Estimates, from a fitted model

Columns: ML-estimated band gap energy [eV]; ML-estimated polycrystalline bulk modulus [GPa]; ML-estimated thermal conductivity [W/(m K)]
CuIn<sub>0.87</sub>Ga<sub>0.13</sub>Se<sub>2</sub> (copper indium gallium selenide) 1.07 57 3.6
La<sub>2</sub>CuSnO<sub>6</sub> (lanthanum copper tin oxide) 2.00 141 2.9
Cu<sub>3</sub>In<sub>2</sub>O<sub>16</sub>V<sub>4</sub> 2.05 89 2.6
La3CuGaTe7 0.96 43.6 0.77
AgAs<sub>2</sub>Ga<sub>3</sub>Se<sub>2</sub> (#115) 1.14 63 2.0
Tl<sub>2</sub>Fe<sub>3</sub>S<sub>3.9</sub>O<sub>0.1</sub> 0.81 37.7 1.3
Cs0.8Ag0.2GdCdSe3 2.38 28.2 0.65
H<sub>4</sub>OSiZr 3.48 35.4 3.3
AgCaGa<sub>3</sub>Hg<sub>2</sub>S<sub>8</sub> 2.41 48.4 0.56
Cd<sub>0.3</sub>Ba<sub>0.7</sub>WSe<sub>4</sub> (cadmium barium tungsten selenide) 1.61 27.3 0.80
Er<sub>2</sub>HgS<sub>4</sub> (erbium mercury sulfide) (#227) 1.88 75 1.7
In<sub>2</sub>Se<sub>2.6</sub>S<sub>0.4</sub> (#166) 1.51 45.2 1.1
Al<sub>0.3</sub>In<sub>0.7</sub>N (aluminum indium nitride) 2.01 153 22
In2Cd3Ge3O12 3.33 146 4.4
LaSeBr 2.88 44.7 1.0
Eu3KGeS6 1.88 41.7 1.3